ML estimates (not simulated directly):

| Formula | Functional | Unrelaxed W_sep [J/m²] |
|---|---|---|
| monolayer phosphorene/Os(0001) | ML-r2SCAN+rVV10 | 3.72 |
| monolayer HfS₂/V(110) | ML-r2SCAN+rVV10 | 2.86 |
| monolayer PtTe₂/Pd(111) | ML-r2SCAN+rVV10 | 1.93 |
| monolayer WS₂/TiS₂ | ML-r2SCAN+rVV10 | 0.28 |
| monolayer SnS₂/TaS₂ | ML-r2SCAN+rVV10 | 0.24 |
| monolayer SnSe/Ca₂N | ML-r2SCAN+rVV10 | 2.29 |
| monolayer WSSe (Se side down) on Ta(110) | ML-r2SCAN+rVV10 | 1.40 |
| monolayer MoSSe (S side down)/AuAl₂(111) | ML-r2SCAN+rVV10 | 0.76 |
| monolayer SnSe/Rh(110) | ML-r2SCAN+rVV10 | 3.89 |
| monolayer BiOCl/ZrTe₂ | ML-r2SCAN+rVV10 | 0.21 |
| monolayer SnS/Zn(101̄0) | ML-r2SCAN+rVV10 | 0.52 |
| monolayer SnSe/Pd(100) | ML-r2SCAN+rVV10 | 2.52 |